Estimated by a model fitted to DFT

Compound	Space group	Case	Theory	Remark	Result
α-quartz SiO2	-	Na at an interstitial site next to the H_i defect	ML-HSE06	-	neutral binding energy 4.47 eV
α-quartz GeO2	-	complex of P at a site normally held by Ge and a single Na atom replacing Ge at nearest-neighbour separation	surrogate HSE06	-	binding energy (positive if they attract) (Na_Ge(+1) + P_Ge(+1) → Na_Ge–P_Ge(+2)) 0.55 eV
rutile SnO2	-	S_O-Te_O complex	ML-HSE06	-	stabilization energy of the pair in S_O(0) + Te_O(0) → S_O–Te_O(0) 0.47 eV
SiGe	F-43m	Mn migration by the interstitial mechanism, ordered zinc-blende, charge +2	ML-estimated r2SCAN	-	migration barrier 0.68 eV
4H-SiC	-	substitutional Zn on the C sublattice paired with interstitial F	ML-HSE06	shallow levels aren't counted	transition level above valence band (+2/+1) 0.17 eV
monoclinic HfO2	-	Ni_i interstitial next to an extra, interstitial O atom	surrogate HSE06	shallow levels aren't counted	+2/+1 transition level relative to the CBM (downward) 3.88 eV
HfZrO4	Pc	one Sc atom in place of a host Hf atom as a nearest neighbour of one Na atom in place of a host Hf atom, an ordered alloy	ML-estimated HSE06	-	binding energy (positive if they attract) (Fermi level at mid-gap) -0.41 eV
beta-Si3N4	-	K-on-Si substitution next to the Ge_Si substitutional defect	estimated HSE06	shallow levels aren't counted	(+1/0) level measured from the valence band maximum 0.94 eV
wurtzite BeO	-	Sb_Be substitution beside Ga substituting for O	surrogate HSE06	-	binding energy (positive if they attract) (Ga_O(+1) + Sb_Be(+1) → Ga_O–Sb_Be(+2)) 3.52 eV
zinc-blende AlAs	F-43m	nearest-neighbour configuration of substitutional P on the Al site and Sr occupying one Al site	ML-predicted HSE06	-	binding energy in the neutral charge state 1.49 eV
wurtzite GaN	-	interstitial Li atom with substitutional C on the Ga site as its nearest neighbour	estimated HSE06	-	energy lowering upon pairing, C_Ga(+1) + Li_i(+1) + 2 e⁻ → C_Ga–Li_i(0) 0.95 eV
β-Ga2O3	-	Ni_Ga-O_i pair	surrogate HSE06	shallow levels aren't counted	location of ε(+2/+1) above the valence band edge 0.48 eV
wurtzite AlN	-	complex of K replacing an Al atom and Li substituting for Al	ML-HSE06	shallow levels aren't counted	transition level above valence band (-1/-2) 2.23 eV
ZnO	-	interstitial Pt atom carrying total charge +2, wurtzite	estimated HSE06	-	rate-limiting migration barrier 1.35 eV
HfSiO4	I41/amd	first-neighbour pair formed by a single Al atom replacing Si and a single W atom replacing Si	ML-estimated HSE06	shallow levels aren't counted	E(+2/+1) − E_VBM 0.09 eV
zinc-blende ZnSe	-	substitutional F on the Se sublattice next to an In atom occupying a Zn site	surrogate HSE06	-	binding energy for F_Se(+1) + In_Zn(+1) → F_Se–In_Zn(+2) -0.25 eV
sphalerite-type CdTe	-	complex of an Ag_Cd substitution and B in place of one Cd atom	surrogate HSE06	-	binding energy (positive if they attract) (between neutral defects) 1.71 eV
cubic diamond (C)	-	nearest-neighbor pair of Bi in place of one C atom and As in place of one C atom	estimated HSE06	-	binding energy with the Fermi level at the conduction band's bottom 0.87 eV
hexagonal La2O3	-	complex of In on the La site and interstitial Be	ML-HSE06	-	stabilization energy of the pair in In_La(0) + Be_i(+2) → In_La–Be_i(+2) 0.53 eV
In0.5Ga0.5As, with In and Ga in alternate (001) planes (the real alloy is mostly random)	-	Lu_Ga-Si_In pair	estimated HSE06	-	energy released by the reaction Lu_Ga(0) + Si_In(+1) → Lu_Ga–Si_In(+1) 0.14 eV
rock-salt MgO	-	lithium at a magnesium site paired with an extra, interstitial nitrogen atom	ML-predicted HSE06	-	association energy for Li_Mg(-1) + N_i(+1) → Li_Mg–N_i(0) 1.19 eV
silicon	-	Bi on Si's site next to interstitial Li	surrogate HSE06	shallow levels aren't counted	transition level above valence band (+2/+1) 0.78 eV
monoclinic ZrO2	-	C_O-N_i pair	surrogate HSE06	shallow levels aren't counted	-1/-3 thermodynamic level (from VBM) 4.03 eV
Sc2O3	Ia-3	As migration by the vacancy mechanism, bixbyite, on Sc's site, paired with a vacancy of Sc, charge -1	ML-r2SCAN	-	rate-limiting migration barrier 2.59 eV
diamond-cubic germanium	-	substitutional vanadium dopant next to a substitutional P dopant	estimated HSE06 hybrid DFT	-	E_bind (positive means attraction) for P_Ge⁺ + vanadium_Ge⁻ → (P_Ge-vanadium_Ge)⁰ 0.72 eV
c-BAs	-	Mn_B-V_B pair	ML-estimated HSE06	-	charge-conserving binding energy for Mn_B(0) + v_B(-1) → Mn_B–v_B(-1) 0.81 eV
litharge-type SnO	-	F_O substitution next to interstitial Cu	ML-predicted HSE06	-	energy released by the reaction F_O(+1) + Cu_i(+1) → F_O–Cu_i(+2) -0.19 eV
molybdenite (MoS2)	P63/mmc	K_Mo-Lu_Mo pair	ML-estimated HSE06	-	complex binding energy, K_Mo(+1) + Lu_Mo(-1) → K_Mo–Lu_Mo(0) 1.02 eV
rutile TiO2	-	Ga occupying one Ti site adjacent to one Si atom in place of a host Ti atom	surrogate HSE06	-	binding energy of the complex formed via Ga_Ti(-1) + Si_Ti(0) → Ga_Ti–Si_Ti(-1) 0.08 eV
bulk hexagonal BN	-	F-on-N substitution immediately neighbouring an interstitial Be atom	ML-predicted HSE06	shallow levels aren't counted	energy of the +4/+2 transition above the valence band top 0.6 eV
cubic ZnS	-	O at a site normally held by S as a nearest neighbour of an extra C atom between lattice sites	ML-HSE06	shallow levels aren't counted	E(+2/+1) − E_VBM 1.06 eV
WSe2	P63/mmc	Pd on interstitial sites in charge state 0, bulk 2H	estimated r2SCAN	-	rate-limiting migration barrier 0.78 eV